# ML estimates for materials that may not exist

With ML-r2SCAN+rVV10, we obtain for the (21-30) surface of Rb4KBr5 (P3121) (from the bulk band edges) an ionization energy of 5.95 eV.